# A fitted model's guesses for real and hypothetical materials

When monoclinic Cu$_2$Al$_2$Se$_3$S (C2) is calculated with ML-r2SCAN (remark: without LO-TO splitting), the highest zone-center phonon is 414 cm-1.

When monoclinic Ca$_9$La$_6$AgP$_{14}$ (P2$_1$) is calculated with ML-r2SCAN (remark: without LO-TO splitting), the highest zone-center phonon is 342 cm-1.

When monoclinic SbSe$_6$IF$_6$ (P2/c) is calculated with ML-r2SCAN+rVV10 (remark: without LO-TO splitting), the highest zone-center phonon is 544 cm-1.

When orthorhombic Al$_2$SnO$_5$ (Cmcm) is calculated with ML-r2SCAN (remark: without LO-TO splitting), the highest zone-center phonon is 868 cm-1.

When orthorhombic NiGaBO$_4$ (Imma) is calculated with ML-r2SCAN+U (remark: without LO-TO splitting), the highest zone-center phonon is 1040 cm-1.

When NdEr3S6 (P21/m) is calculated with ML-r2SCAN (remark: without LO-TO splitting), the highest zone-center phonon is 344 cm-1.

When monoclinic RbTlEr$_4$Ta$_2$W$_4$O$_{24}$ (C2) is calculated with ML-PBE0 (remark: without LO-TO splitting), the highest zone-center phonon is 956 cm-1.

We ran ML-r2SCAN+U on tetragonal Fe$_2$Ca$_2$O$_5$ (P4$_2$/m) (remark: without LO-TO splitting) and found that its highest zone-center phonon is 709 cm-1.

When tetragonal LaNiInRuO$_6$ (P4$_2$) is calculated with ML-PBEsol+U (remark: without LO-TO splitting), the highest zone-center phonon is 671 cm-1.

When monoclinic InZr$_2$S$_4$ (Cm) is calculated with ML-r2SCAN (remark: without LO-TO splitting), the highest zone-center phonon is 344 cm-1.

When monoclinic CuWO$_4$ (P2$_1$/c) is calculated with ML-r2SCAN (remark: without LO-TO splitting), the highest zone-center phonon is 898 cm-1.

We ran ML-r2SCAN+rVV10 on cubic Sr$_3$Ca$_3$Cd$_2$Te$_8$ (P$\bar{4}$3m) (remark: without LO-TO splitting) and found that its highest zone-center phonon is 191 cm-1.

When Tb10In3Sb3 (P-62m) is calculated with ML-r2SCAN (remark: without LO-TO splitting), the highest zone-center phonon is 180 cm-1.

When monoclinic Be$_4$HgTe$_8$Se$_3$ (P2$_1$) is calculated with ML-r2SCAN (remark: without LO-TO splitting), the highest zone-center phonon is 568 cm-1.

When Sc2SbS7 (C2) is calculated with ML-r2SCAN+rVV10 (remark: without LO-TO splitting), the highest zone-center phonon is 461 cm-1.

We ran ML-r2SCAN on Ca2Hf2Sc2GeAs2O16 (P3m1) (remark: without LO-TO splitting) and found that its highest zone-center phonon is 824 cm-1.